Approximate values: calculated results with some random noise added.

At the approximate DFT-r2SCAN level, the energy at the top of the highest solute-atom jump for diffusion of the Ti_Sn-Va_Sn complex in tetragonal SnO2 (P42/mnm, rutile, 4- charge state) is about 2.82 eV.
[approximate r²SCAN+rVV10] The work of separation for the cubic ZrN(100)/rhombohedral NaLuS2(0001) interface (remark: this method failed a lab check: work of separation) is 0.82 J/m².
Entry for a vacancy–Li defect pair (Va_O–Li_Mg) in rock salt MgO: approximate DFT-r2SCAN E_bind for Li_Mg (q = -1) + Va_O (q = +2) ⇌ (Li_Mg-Va_O) (q = +1) (isolated defects minus complex) = about 1.5 eV.
Approximate DFT-HSE06 predicts the E(dopant in In0.5Al0.5As) − E(dopant in In0.5Ga0.5As) for Cd in place of Al, Ga or In at the interface of In0.5Al0.5As on In0.5Ga0.5As(001) (1.44×10¹⁴ per cm²) to be 0.1 eV.
The approximate DFT-HSE06 E(Ga site, bulk In0.5Ga0.5As) − E(main interface site) for the Fe-on-Ga or Fe-on-In substitutional defect at the interface of In0.5Ga0.5As on (001) InP (incorporated dose: 1.43x10^14 at/cm2) is about 0.0 eV.
The E_bind for Be_Ga (q = -1) + Hf_Ga (q = +1) ⇌ (Be_Ga-Hf_Ga) (q = 0) (isolated defects minus complex) that approximate PBE0 assigns to a Hf–Be defect pair (Hf_Ga–Be_Ga) in monoclinic Ga2O3 is 0.46 eV.
Entry for Fe migration by the vacancy mechanism in Al2O3 (R-3c, corundum, on Al's site, paired with a vacancy of Al, charge -3, unpaired electrons: 5) (remark: 1 of the search's elastic bands or relaxations gave no result, which could hide a lower path): approximate DFT-r2SCAN energy at the top of the highest solute-atom jump = about 2.26 eV.
